Predictions of a model fitted to DFT for real and hypothetical materials (not first-principles results)

When N incorporated on the O sublattice in monoclinic CaTe3O8 (C2/c) is calculated with ML-HSE06 (remark: further charges may be stable), the acceptor level (0/-1) above Ev is 1.33 eV.
We ran ML-HSE06 + SOC on Si0.9375Sn0.0625/Ge on Si(001) (remark: this method failed a lab check) and found that its conduction band offset Ec(Ge) − Ec(Si0.9375Sn0.0625) is 0.42 eV.
We ran ML-r²SCAN with HSE06's shift on amorphous Si35Sr34Zr19Al12 oxynitride with 44% N (remark: a learned potential made the glass; this method failed a lab check) and found that its predicted optical band gap (Tauc) is 3.76 eV.
When amorphous Ge0.94Si0.06O2 is calculated with ML-r²SCAN+rVV10 (remark: a learned potential made the glass), the formation energy per atom (E_form) is -1.78 eV per atom.
We ran ML-HSE06 + SOC on the Al0.4375Ga0.5625As0.3125P0.6875/GaP0.6875As0.3125 heterojunction (substrate: GaP(110)) (remark: this method failed a lab check) and found that its valence band offset Ev(Al0.4375Ga0.5625As0.3125P0.6875) − Ev(GaAs0.3125P0.6875) is -0.25 eV.
When Ag2CdSBr2 (Cmc21) is calculated with ML-r²SCAN+rVV10, the hole effective mass mp* is 2.12 m₀.
When the InP0.875As0.125/InAs heterojunction (substrate: In0.375Ga0.625As(001)) is calculated with ML-HSE06 + SOC (remark: this method failed a lab check), the conduction band offset Ec(InAs) − Ec(InAs0.125P0.875) is -0.41 eV.
We ran ML-r2SCAN on the dilute limit of Nb doping in fcc gold and found that its heat of solution with respect to the pure elemental solute is 0.14 eV.